Estimated by a model fitted to DFT

1. P63/mmc Mg(10-10) on Cmcm CaTi2O4(010): ML-r2SCAN+rVV10 ideal work of separation 1.7 J m⁻²